CaSc2TiN4 (Cmcm) was studied in ML-r2SCAN, where its predicted aV (lowest direct gap) equals 1.50 eV.

Within ML-r2SCAN, Sr2PdTiO6 (Cm) is found to have an average elastic wave velocity vm of 4.21 km/s.

Mg2Fe2IrW3 (Cmmm) was studied in ML-r2SCAN, where its widest gap in the phonon density of states equals 9 cm⁻¹.

Within ML-r2SCAN, IrCo4 (I4/m) (remark: probably metallic, and in good metals electrons carry most of the heat) is found to have a κ_min of 1.19 W/mK.

As2S (Pn-3m) (at 300 K) was studied in ML-r2SCAN, where its phonon thermal diffusivity Dph equals 1.29 mm²/s.

MnB2O4 (Pbcn) was studied in ML-r2SCAN+U, where its maximum atomic magnetic moment μ_max equals 4.3 Bohr magnetons.

Within ML-r2SCAN, a neutral vacancy on the indium sublattice in Ag14InAl (Amm2) is found to have a change in net magnetic moment per vacancy of 0.002 Bohr magnetons.

SrRh6GeNi3 (P-6m2) was studied in ML-r2SCAN, where its absorptive part of the interband relative permittivity at 3 eV equals 13.8.